# Learned estimates of DFT results for real and hypothetical materials

crystal	functional	remark	WF_eff [eV]
CrSb/a-Al2O3	ML-r2SCAN	a learned potential made the glass; this method failed a lab check	4.7
Al3W/a-HfO2	ML-r2SCAN	a learned potential made the glass; this method failed a lab check	3.5
BaRe/a-SiO2	ML-r2SCAN	a learned potential made the glass; this method failed a lab check	2.8
crystalline Ti3WN4/a-HfO2, with 4.5 O/nm² at the interface	ML-r2SCAN	a learned potential made the glass; this method failed a lab check	4.9
Al3Pd/a-ZrO2	ML-r2SCAN	a learned potential made the glass; this method failed a lab check	3.6
TlMo on amorphous ZrO2	ML-r2SCAN	a learned potential made the glass; this method failed a lab check	4.0
Pt3Be on amorphous ZrO2	ML-r2SCAN	a learned potential made the glass; this method failed a lab check	4.9
AuRu/a-HfO2	ML-r2SCAN	a learned potential made the glass; this method failed a lab check	4.7
In3Ni/a-ZrO2	ML-r2SCAN	a learned potential made the glass; this method failed a lab check	4.0
TiSi3/a-HfO2, with 4.5 O/nm² at the interface	ML-r2SCAN	a learned potential made the glass; this method failed a lab check	3.9
crystalline TaYN2/a-Al2O3, with 7 O/nm² at the interface	ML-r2SCAN	a learned potential made the glass; this method failed a lab check	4.1
PdBi/a-HfO2	ML-r2SCAN	a learned potential made the glass; this method failed a lab check	4.4
MnCr/a-HfO2	ML-r2SCAN	a learned potential made the glass; this method failed a lab check	4.0
Co3Fe on amorphous HfO2 with 2 O/nm² between them	ML-r2SCAN	a learned potential made the glass; this method failed a lab check	4.5
crystalline Ag3Hf/a-HfO2	ML-r2SCAN	a learned potential made the glass; this method failed a lab check	3.8
La on amorphous Al2O3	ML-r2SCAN	a learned potential made the glass; this method failed a lab check	3.5